Values estimated by a neural network (not first-principles results)

Calculations on BaTaF7 (space group P2_1/m) with ML-r2SCAN yield a vibrational free energy at 200 K of 32.6 meV per atom.